Output of a DFT surrogate for possibly hypothetical materials.

Calculations on the interface between NiAl(110) and Pd$_2$Si(0001) (Fe2P type) with ML-r2SCAN+rVV10 (remark: this method failed a lab check) yield a work of separation of 2.9 J/m².
Calculations on the interface between Fe(110) and BeO(11$\bar{2}$0) (wurtzite type) with ML-r2SCAN+rVV10 (remark: this method failed a lab check) yield a work of separation of 1.1 J/m².